- (021) Al1 Na1 O7 P2 surface (space group No. 14): ML-r2SCAN meta-GGA valence band maximum below the vacuum level 7.24 eV
- (0001) Ga2 Te3 surface (space group No. 147): ML-r2SCAN meta-GGA valence band maximum below the vacuum level 5.15 eV
- (310) sillenite Bi12GeO20 surface: ML-r2SCAN meta-GGA valence band maximum below the vacuum level 5.35 eV
- (10-2) Ge1 La2 O6 Sr1 surface (space group No. 14): ML-r2SCAN+rVV10 valence band maximum below the vacuum level 4.76 eV
- (011) Cr1 O6 Sr2 Te1 surface (space group No. 14): ML-r2SCAN meta-GGA valence band maximum below the vacuum level 3.47 eV
- TlNbO4 (space group P2/m), (001) surface: ML-r2SCAN meta-GGA valence band maximum below the vacuum level 7.29 eV
- (0001) Cl5 La1 Se1 Y1 surface (space group No. 194): ML-r2SCAN+rVV10 valence band maximum below the vacuum level 6.68 eV
- (100) ordered Zr0.5Hf0.5O2 surface (space group No. 65): ML-r2SCAN meta-GGA valence band maximum below the vacuum level 7.48 eV